Estimates for ideal, clean interfaces

film of cubic VN(100) on hexagonal WSe₂(0001) by ML-predicted r²SCAN+rVV10 (remark: this method failed a lab check: work of separation) → work of separation 0.62 J m-2
film of cubic ScPd₃(100) on tetragonal TaO₂(100) by ML-predicted r²SCAN+rVV10 → work of separation 2.01 J m-2
film of full-Heusler Co₂FeSi(100) on trigonal La₂O₂Se(011̄1) by ML-predicted r²SCAN+rVV10 (remark: this method failed a lab check: work of separation) → work of separation 1.82 J m-2
film of Mn5Si3-type Y₅Si₃(0001) on trigonal BaMg₂Sb₂(0001) by ML-predicted r²SCAN+rVV10 (remark: this method failed a lab check: work of separation) → work of separation 2.15 J m-2
R-3m Ti5Al2C3(0001) on P-3m1 CaZn2As2(10-11) by ML-predicted r²SCAN+rVV10 (remark: this method failed a lab check: work of separation) → work of separation 2.26 J m-2
Imma MgB7(001) on P-3m1 TiS2(0001) by ML-predicted r²SCAN+rVV10 → work of separation 1.05 J m-2
film of cubic Ir(110) on oP₁₀-CrB₄(100) by ML-predicted r²SCAN+rVV10 → work of separation 5.23 J m-2
P-4m2 AlInAs2(100) [zincblende (110)] on Fd-3m ZnCr2O4(110) by ML-predicted r²SCAN+rVV10 → work of separation 1.85 J m-2